Rough figures, taken from calculations and perturbed at random

HfZrO4 (space group Pc), C at a site normally held by O immediately neighbouring one F atom in place of a host O atom, an ordered alloy by approximate HSE06 => binding energy associated with C_O(-2) + F_O(+1) → C_O–F_O(-1) 0.39 eV
tetragonal SrTiO3, 1NN complex of the O vacancy with a vacancy on the Sr sublattice by approximate HSE06 (remark: sensitive to the host's soft mode; the perfect host can distort, which the reference lacks) => binding energy (Fermi level at mid-gap) 0.21 eV
wurtzite AlN (space group P63mc), C on N's site next to O on N's site by approximate HSE06 => fixed-charge binding energy (q = +2) -0.19 eV
hafnon (HfSiO4), complex of substitutional B on the Si site and substitutional B on the Si site at nearest-neighbour separation by approximate HSE06 (remark: the host may rearrange around B_Si–B_Si(0)) => binding energy (positive if they attract) (between neutral defects) 0.44 eV
diamond cubic Si, complex of N on the Si site and a Sn atom occupying a Si site by approximate HSE06 => binding energy of the -1 complex 0.35 eV
4H-SiC (space group P63mc), O_C-O_C complex by approximate HSE06 (remark: O_C–O_C(+4) may not be converged) => binding energy (positive if they attract) (O_C(+2) + O_C(+2) → O_C–O_C(+4)) -1.41 eV
α-quartz SiO2, nearest-neighbour configuration of Zr on the Si sublattice and a single Zr atom replacing Si by approximate HSE06 => energy released by the reaction Zr_Si(0) + Zr_Si(0) + h⁺ → Zr_Si–Zr_Si(+1) 0.76 eV
zinc-blende InP, Mg on In's site next to interstitial H by approximate HSE06 => pair binding energy (Mg_In(-1) + H_i(+1) → Mg_In–H_i(0)) 0.52 eV
InGaZnO4 (space group P2/m), F_O substitutional defect in the first coordination shell of one N atom in place of a host O atom, an ordered alloy by approximate HSE06 => stabilization energy of the pair in F_O(+1) + N_O(0) → F_O–N_O(+1) -0.2 eV
zinc-blende GaAs (space group F-43m), In_Ga substitution beside gallium in place of one arsenic atom by approximate HSE06 => binding energy of the 0 complex 0.07 eV
monoclinic HfO2, complex of the Sr_Hf substitutional defect and Ta occupying one Hf site at nearest-neighbour separation by approximate HSE06 => binding energy of the complex formed via Sr_Hf(-2) + Ta_Hf(0) → Sr_Hf–Ta_Hf(-2) -0.28 eV
SiGe, ordered as zinc blende (the real alloy is random), Ga on Si's site next to Sn on Ge's site by approximate HSE06 (remark: Sn_Ge(0) can rearrange into a lower defect) => binding energy of the complex formed via Ga_Si(-1) + Sn_Ge(0) → Ga_Si–Sn_Ge(-1) -0.34 eV
wurtzite GaN, Al on Ga's site next to interstitial N by approximate HSE06 => binding energy when E_F lies at mid-gap 0.12 eV
β-Ga2O3, Ca on Ga's site next to N on O's site by approximate HSE06 => pair binding energy at total charge -1 -0.53 eV
α-Al2O3 (space group R-3c), complex of a Si_Al substitution and a Ti_Al substitution by approximate HSE06 => association energy for Si_Al(+1) + Ti_Al(0) → Si_Al–Ti_Al(+1) 0.34 eV
rutile SnO2 (space group P42/mnm), complex of F replacing an O atom and substitutional In on the Sn sublattice by approximate HSE06 => energy released by the reaction F_O(+1) + In_Sn(0) → F_O–In_Sn(+1) 0.19 eV